These calculated values have been blurred a little, so none is exact.

Q: What is the approximate HSE06 bulk-to-interface segregation energy ΔE_seg (GaN bulk reference) for AlN on GaN(0001) with Cl incorporated interstitially at the interface (2.85×10¹⁴ cm⁻²)? A: about -0.2 eV.
Going by approximate r2SCAN with hybrid band edges, the conduction band offset (CBO, the insulator relative to the semiconductor) for a-Zr0.9Ti0.1O2 on 4H-SiC (remark: a learned potential made the glass; this method failed a lab check: barrier for electrons) should be 0.40 eV.
Q: What is the approximate HSE06 E(6+/4+) - E_VBM for the complex formed by lanthanum replacing aluminum and carbon replacing oxygen in α-aluminium oxide (No. 167) (remark: C_O–La_Al(+6) may not be converged; C_O–La_Al(+4) may not be converged; the host may rearrange around C_O–La_Al(+4); the host may rearrange around C_O–La_Al(+6))? A: 1.91 eV.
For the complex formed by interstitial hydrogen and nitrogen replacing oxygen in ferroelectric orthorhombic hafnium dioxide, the binding energy Eb (isolated defects minus complex) for neutral pair from neutral constituents at the approximate HSE06 level of theory is about 4.43 eV.
Method: approximate HSE06; property: binding energy Eb (isolated defects minus complex) for neutral pair from neutral constituents; structure: Be on Ga's site next to C on As's site in CuAu-I ordered InGaAs2 (P-4m2, an ordered alloy); value: about -0.33 eV.
This section concerns Ga on Hf's site in HfZrO4 (Pc, an ordered alloy) (remark: some electrons of Ga_Hf(-3) may be the host's own; the host may rearrange around Ga_Hf(-3)), whose metastable E(2−/3−) - E_VBM in approximate HSE06 is 4.93 eV.
Next is In for Ge in plane 1 (site 3, with 2 Ge and 2 Si as neighbours) at a contact of amorphous Ti0.50(Si,Ge)0.50 on Si0.5Ge0.5, sample 7, where approximate HSE06 + SOC puts the ΔSBH for electrons at 0.3 eV.
Entry for interstitial nickel diffusion in hexagonal BN (boron nitride) (No. 194, hexagonal, q = 0): approximate HSE06 migration energy for two-dimensional diffusion in the (0 0 1) plane = 0.42 eV.
The approximate HSE06 prediction for the Em (3D) of the nitrogen–vacancy pair moving on the oxygen sublattice in cubic Y2O3 (yttrium(III) oxide) (No. 206, bixbyite, q = +1) is 1.4 eV.
Result for Ni with C in solid solution (650 K), approximate r2SCAN level, segregation energy at the most favorable site: -1.0 eV.
